Estimated by a model fitted to DFT

At the ML-r2SCAN+rVV10 level, Pm-3m ScAl3(110) on Fm-3m Cu(110) shows an interfacial work of separation of 3.1 J/m².
According to ML-r2SCAN+rVV10, orthorhombic ZnAs (100) with a face-centered cubic Pd (111) overlayer (remark: this method failed a lab check: work of separation) has an interfacial work of separation of 2.5 J/m².
According to ML-r2SCAN+rVV10, P63/mmc RhTe(10-10) on P63/mmc Ti3Al(0001) has an interfacial work of separation of 2.9 J/m².
At the ML-r2SCAN+rVV10 level, cubic Mo3Ge (110) with a cubic Ta3Al2C (110) overlayer shows an interfacial work of separation of 5.4 J/m².
At the ML-r2SCAN+rVV10 level, monoclinic Cu6Sn5 (001) with a tetragonal TiAl3 (001) overlayer shows an interfacial work of separation of 2.7 J/m².
According to ML-r2SCAN+rVV10, chalcopyrite-type ZnSnSb2 (110) with a rhombohedral RbSmS2 (10-14) overlayer has an interfacial work of separation of 0.5 J/m².
According to ML-r2SCAN+rVV10, tetragonal Ca2ZnN2 (001) with a cubic NbN (100) overlayer (remark: this method failed a lab check: work of separation) has an interfacial work of separation of 1.4 J/m².
According to ML-r2SCAN+rVV10, antiferroelectric PbZrO3 (001) with a ReO3-type UO3 (100) overlayer has an interfacial work of separation of 1.3 J/m².
At the ML-r2SCAN+rVV10 level, antifluorite Na2Te (111) with a hexagonal MgTe (10-10) overlayer shows an interfacial work of separation of 0.4 J/m².
At the ML-r2SCAN+rVV10 level, cubic GaSb (110) with a chalcopyrite AgGaTe2 (110) overlayer shows an interfacial work of separation of 1 J/m².
At the ML-r2SCAN+rVV10 level, cubic Mo3Ge (100) with a body-centered cubic Nb (100) overlayer shows an interfacial work of separation of 4.6 J/m².
At the ML-r2SCAN+rVV10 level, Hf (0001) bonded to Sr-terminated SrHfO3 (101) (orthorhombic perovskite structure) (remark: this method failed a lab check: a work of adhesion's change between two substrates) shows an interfacial work of separation of 1.4 J/m².